Estimates, from a fitted model

Columns: ML-estimated band gap energy [electron volts]; ML-estimated bulk modulus K [gigapascals]; ML-estimated volume per atom [Å³]; ML-estimated melting temperature [K]; ML-estimated Debye temperature Θ_D [K]
CuErSe4 | 1.09 58 22.6 1200 236
Ba₀.₉Sr₀.₁Br₂ | 6.36 26.2 34.3 1100 169
P₂Hg₃Se₈ (#164) | 1.93 28.5 26.3 800 154
MgMoO₃ | 1.24 169 10.57 1700 580
Co2N3 (P21/c) | 1.03 172 9.61 1100 519
CdSnCu2P2O2 | 0.90 81 16.16 1100 265
Cd3Sb0.08As1.92 | 0.20 55 25.5 1000 185
In₃W₂Se₄Ga₃S₉ | 2.13 31.2 24.2 1200 216
GeS0.75O0.25 | 1.75 31.2 20.8 830 257
Ag₂Cu₂Cd₁.₅Zn₀.₅Se₅ | 0.93 58 23.0 1100 183
K₃Er₃Ge₇Se₂₀ | 2.02 25.2 27.4 1000 184
MnZnS₂ | 3.35 65 20.6 1700 304
CrBr₂.₇₆Cl₀.₂₄O₉ | 2.86 19.3 15.77 420 218
C₀.₁F₁.₉ (#194) | 6.43 5.3 14.71 110 158
Rb₂CoO₂ | 2.37 33.6 21.6 1100 205
Ca5B3O9Cl | 6.09 88 13.13 1800 486